A fitted model's guesses for real and hypothetical materials:

Calculations on Te at the Sb position in SrAl$_2$Sb$_2$O$_7$ in R32, #155 with ML-HSE06 (remark: further charges may be stable) yield a transition level above valence band (+1/0) of 3.32 eV.